## BaCa2Pm4Ho2O12 [#227]
ML-r2SCAN+U results
remark: without LO-TO splitting
highest zone-center phonon frequency: 615 cm⁻¹